Machine-learning estimates, not calculations

1. cubic LaNi₂(111) on top of hexagonal titanium(0001): estimated r2SCAN+rVV10 work of separation 2.86 J/m²
2. hexagonal holmium(101̄0) on top of tetragonal SmSF(001): estimated r2SCAN+rVV10 (remark: this method failed a lab check: work of separation) work of separation 2.21 J/m²
3. P6/mmm NbB2(0001) on Pm-3m HfIr3(111): estimated r2SCAN+rVV10 work of separation 5.67 J/m²
4. hexagonal AuSn(101̄1) on top of rhombohedral Bi₄Se₃(0001): estimated r2SCAN+rVV10 work of separation 0.75 J/m²